Estimated by a model fitted to DFT

We ran estimated r2SCAN+rVV10 on orthorhombic TiSi(210)/tetragonal K₂UO₄(001) (remark: this method failed a lab check: work of separation) and found that its work of interfacial separation is 0.8 J/m^2.
When the Ni(111)/SnO(001) interface is calculated with estimated r2SCAN+rVV10 (remark: this method failed a lab check: a work of adhesion's change between two substrates), the work of separation (WoS) is 1.97 J/m^2.
We ran estimated r2SCAN+rVV10 on palmierite-type Sr₃V₂O₈(0001)/rhombohedral AlF₃(0001) and found that its work of interfacial separation is 0.53 J/m^2.
We ran estimated r2SCAN+rVV10 on cubic HfO₂(111)/orthorhombic Pb₃O₄(110) and found that its work of interfacial separation is 0.7 J/m^2.
When cubic TiRu(110)/tetragonal CdSnAs₂(110) is calculated with estimated r2SCAN+rVV10 (remark: this method failed a lab check: work of separation), the work of interfacial separation is 2.59 J/m^2.
When B2 HoRh(111)/hexagonal Ru₇B₃(0001) is calculated with estimated r2SCAN+rVV10, the work of interfacial separation is 4.04 J/m^2.
When P63/mmc C(0001) on Fm-3m Ir2P(100) is calculated with estimated r2SCAN+rVV10, the work of interfacial separation is 0.8 J/m^2.
We ran estimated r2SCAN+rVV10 on cubic Cu₃Au(100)/hexagonal AlB₂(0001) and found that its work of interfacial separation is 3.61 J/m^2.
When Fd-3m YPt2(110) on F-43m ScAuSn(110) is calculated with estimated r2SCAN+rVV10 (remark: this method failed a lab check: work of separation), the work of interfacial separation is 2.47 J/m^2.
We ran estimated r2SCAN+rVV10 on tetragonal W₂B(101)/hexagonal SrIn₂P₂(0001) (remark: this method failed a lab check: work of separation) and found that its work of interfacial separation is 2.53 J/m^2.
When cubic Cu₃NbSe₄(100)/PbFCl-type NdSF(001) is calculated with estimated r2SCAN+rVV10, the work of interfacial separation is 0.82 J/m^2.
When Fd-3m LaNi2(100) on Pnma NiGe(001) is calculated with estimated r2SCAN+rVV10, the work of interfacial separation is 2.98 J/m^2.
We ran estimated r2SCAN+rVV10 on bcc Na(110)/tetragonal CuGaS₂(110) (remark: this method failed a lab check: work of separation) and found that its work of interfacial separation is 1.11 J/m^2.
We ran estimated r2SCAN+rVV10 on tetragonal Hf₃Si₂(110)/orthorhombic BaI₂(101) (remark: this method failed a lab check: work of separation) and found that its work of interfacial separation is 0.96 J/m^2.
We ran estimated r2SCAN+rVV10 on Fm-3m Al(111) on Fm-3m Ag(100) and found that its work of interfacial separation is 1.97 J/m^2.
We ran estimated r2SCAN+rVV10 on the Nb(110)/NaTaO₃(001) interface (remark: this method failed a lab check: a work of adhesion's change between two substrates) and found that its work of separation (WoS) is 1.9 J/m^2.
When Fm-3m LaSb(100) on I41md TaP(001) is calculated with estimated r2SCAN+rVV10, the work of interfacial separation is 2.94 J/m^2.
We ran estimated r2SCAN+rVV10 on trigonal Ni₂In₃(011̄1)/L12 NbIr₃(110) and found that its work of interfacial separation is 3.56 J/m^2.
When cubic Rb₂O(111)/SnSe(010) [Cmcm] is calculated with estimated r2SCAN+rVV10, the work of interfacial separation is 0.34 J/m^2.
When Fm-3m RbH(110) on C2/m Ga2O3(100) is calculated with estimated r2SCAN+rVV10, the work of interfacial separation is 0.98 J/m^2.
When I4/m Nb5Te4(110) on Pnma Ni2Ge(100) is calculated with estimated r2SCAN+rVV10, the work of interfacial separation is 1.69 J/m^2.
When bcc W(100)/MAX-phase Zr₂InN(0001) is calculated with estimated r2SCAN+rVV10, the work of interfacial separation is 4.61 J/m^2.
When hexagonal AuSn(101̄0)/bcc W(110) is calculated with estimated r2SCAN+rVV10, the work of interfacial separation is 2.87 J/m^2.
We ran estimated r2SCAN+rVV10 on hexagonal Zn(0001)/tetragonal Ni₃P(100) and found that its work of interfacial separation is 2.46 J/m^2.